Values estimated by a neural network for materials that may not exist (not first-principles results).

We ran ML-r²SCAN+rVV10 on Na2ThMg2ZnTe6 in C2 and found that its electron effective mass is 0.78 m_0.

When orthorhombic Ba5SiBi2 in #62 is calculated with ML-r²SCAN+rVV10, the electron effective mass is 0.81 m_0.

We ran ML-DFT-r2SCAN on tetragonal La3Sc2AlO9 in #131 and found that its electron effective mass is 0.92 m_0.

When triclinic C26H22Cl2N2O2 in #2 is calculated with ML-r²SCAN+rVV10, the electron effective mass is 5.8 m_0.

We ran ML-r²SCAN+rVV10, without spin-orbit coupling, over all directions on trigonal Mg6Hg2TeSe3S4 in #149 and found that its electron effective mass is 0.231 m_0.

When Ba2IClF2 in P4mm is calculated with ML-r²SCAN+rVV10, the electron effective mass is 0.57 m_0.

When monoclinic ZnV2O6 in #15 is calculated with ML-DFT-r2SCAN, the electron effective mass is 3.8 m_0.

We ran ML-r²SCAN+rVV10 on orthorhombic KAgZnTe2 in #67 and found that its electron effective mass is 0.33 m_0.

We ran ML-DFT-r2SCAN on tetragonal Bi2ZrTiO7 in #76 and found that its electron effective mass is 1.08 m_0.

We ran ML-r²SCAN+U on Mn3SiS2F6 in C2 and found that its electron effective mass is 0.60 m_0.

We ran ML-r²SCAN+rVV10 on Mo4OsWS8O4 in P3m1 and found that its electron effective mass is 0.92 m_0.

We ran ML-r²SCAN+rVV10 on cubic Gd2BiSbPd2 in #216 and found that its electron effective mass is 0.41 m_0.

We ran ML-r²SCAN+U+rVV10 on CsRuCl6 in R-3m and found that its electron effective mass is 6.8 m_0.

We ran ML-r²SCAN+rVV10 on monoclinic CsBeCl3 in #12 and found that its electron effective mass is 0.43 m_0.

We ran ML-DFT-r2SCAN on rhombohedral Sr4CuO5 in #166 and found that its electron effective mass is 8.9 m_0.

We ran ML-r²SCAN+rVV10 on Mn4TeSe3 in Pm and found that its electron effective mass is 1.92 m_0.

We ran ML-DFT-r2SCAN on orthorhombic NaLaWMoO8 in #29 and found that its electron effective mass is 5.5 m_0.

We ran ML-r²SCAN+rVV10 on triclinic B12H28N6HoO6 in #2 and found that its electron effective mass is 5.0 m_0.

When trigonal Hf2TiO6 in #150 is calculated with ML-r²SCAN+rVV10, the electron effective mass is 5.2 m_0.

When monoclinic K3SrCaY3Mn4O16 in #8 is calculated with ML-DFT-r2SCAN, the electron effective mass is 0.64 m_0.

We ran ML-r²SCAN+rVV10 on Sr3BN2F3 in R32 and found that its electron effective mass is 0.51 m_0.

We ran ML-r²SCAN+U on DyCrO4 in C2/c and found that its electron effective mass is 3.0 m_0.

We ran ML-r²SCAN+U+rVV10 on orthorhombic NaTlPuBr6 in #44 and found that its electron effective mass is 16.1 m_0.

When BaLu2Bi2PdO8 in P21 is calculated with ML-DFT-r2SCAN, the electron effective mass is 1.89 m_0.